Ba2 Pa1 Rb3 S6 in C2/m by ML-r2SCAN+rVV10 shifted to the HSE06 gap → energy at which direct absorption first reaches 10 per micrometre 3.72 eV
TaOBr3 (tantalum oxytribromide) in C2 by ML-r2SCAN+rVV10 shifted to the HSE06 gap → energy at which direct absorption first reaches 10 per micrometre 3.61 eV
Cd1 Ce1 O4 Rb2 in P2/m by ML-r2SCAN shifted to the HSE06 gap → energy at which direct absorption first reaches 10 per micrometre 4.44 eV
CaLa2O4 in Fd-3m by ML-r2SCAN shifted to the HSE06 gap → energy at which direct absorption first reaches 10 per micrometre 5.80 eV
Ag1 Cl6 Rb1 Th1 in P-31c by ML-r2SCAN+rVV10 shifted to the HSE06 gap → energy at which direct absorption first reaches 10 per micrometre 5.96 eV
Ag2 Cs2 Hf1 Se4 in C222 by ML-r2SCAN+rVV10 shifted to the HSE06 gap → energy at which direct absorption first reaches 10 per micrometre 3.67 eV
Cl4 I2 Rb2 Th1 in I4/mmm by ML-r2SCAN+rVV10 shifted to the HSE06 gap → energy at which direct absorption first reaches 10 per micrometre 5.32 eV
C16H8F2P2O2 in P2_1/c by ML-r2SCAN+rVV10 shifted to the HSE06 gap → energy at which direct absorption first reaches 10 per micrometre 4.17 eV
Br4 Cl2 Mn1 Na2 in C2/m by ML-r2SCAN+U+rVV10 shifted to the HSE06 gap → energy at which direct absorption first reaches 10 per micrometre 1.77 eV
Bi1 Co2 F8 Na1 in I422 by ML-r2SCAN shifted to the HSE06 gap → energy at which direct absorption first reaches 10 per micrometre 6.02 eV
Ba2Ru3WO12 in R-3m by ML-r2SCAN+U shifted to the HSE06 gap → energy at which direct absorption first reaches 10 per micrometre 1.78 eV
C16 Cl2 F18 La1 O2 in P-1 by ML-r2SCAN+rVV10 shifted to the HSE06 gap → energy at which direct absorption first reaches 10 per micrometre 3.33 eV
C20H19ClN2O in P1 by ML-r2SCAN+rVV10 shifted to the HSE06 gap → energy at which direct absorption first reaches 10 per micrometre 4.38 eV
Sr2Ca3P4 in P21/c by ML-r2SCAN shifted to the HSE06 gap → energy at which direct absorption first reaches 10 per micrometre 2.46 eV
CuNiF4 in C2/c by ML-r2SCAN+U shifted to the HSE06 gap → energy at which direct absorption first reaches 10 per micrometre 5.30 eV
C9H16N3O2As in P21 by ML-r2SCAN+rVV10 shifted to the HSE06 gap → energy at which direct absorption first reaches 10 per micrometre 5.11 eV